# Surrogate-model predictions for real and hypothetical materials

| Formula | Symmetry | System | Theory | Remark | Result |
|---|---|---|---|---|---|
| triclinic LiPbAs3O9 | P-1, #2 | - | ML-r2SCAN+rVV10 | - | estimated band gap 3.79 eV |
| Re(0001)/SrO(110) interface | - | - | ML-r2SCAN+rVV10 | this method failed a lab check | interface separation energy 1.50 J/m^2 |
| rhombohedral ScCl3(0001)/trigonal SrMg2As2(0001) heterointerface, coincidence cell 2 | - | - | ML-r2SCAN+rVV10 with HSE06 band edges | - | VBO (film relative to the substrate) -4.42 eV |
| amorphous HfO2 on Ge7Sn | - | - | ML-r2SCAN with hybrid band edges | a learned potential made the glass; this method failed a lab check | electron barrier height 3.08 eV |
| In0.3125Ga0.6875Sb/Al0.25Ga0.75Sb, pseudomorphic on In0.125Al0.875Sb(001) | - | - | ML-HSE06 + SOC | this method failed a lab check | CBO (second layer relative to the first layer) 0.29 eV |
| amorphous Si79Mo21 oxynitride with 51% N | - | - | ML-r2SCAN with HSE06's shift | a learned potential made the glass; this method failed a lab check | estimated Tauc gap 3.41 eV |
| melt-quenched amorphous SiTiScOxNy (Si:Ti:Sc = 80:15:5, O:N = 90:10) | - | - | ML-r2SCAN | a learned potential made the glass | energy of formation -2.75 eV per atom |
| Ge channel with an a-Hf0.7Nb0.3O1.84N0.2 dielectric | - | - | ML-r2SCAN with hybrid band edges | a learned potential made the glass; this method failed a lab check | electron barrier height 1.57 eV |
| CdMgSi2As4 | I-4 | Cd and Mg on each other's sites, charge: 0 | ML-r2SCAN | - | swap energy ΔE_swap for two nearby atoms -0.02 eV |
| Sc4AsSe2 | Cmcm | - | ML-r2SCAN+rVV10 | without LO-TO splitting | highest Γ-point phonon frequency 310 cm⁻¹ |
| melt-quenched amorphous SiBAlTiOxNy (Si:B:Al:Ti = 63:18:16:3, O:N = 89:11) | - | - | ML-r2SCAN with HSE06's shift | a learned potential made the glass; this method failed a lab check | estimated Tauc gap 4.75 eV |
| Al0.1875Ga0.8125As0.0625Sb0.9375/GaAs0.125Sb0.875, pseudomorphic on GaSb(110) | - | - | ML-HSE06 + SOC | this method failed a lab check | VBO (first layer relative to the second layer) -0.07 eV |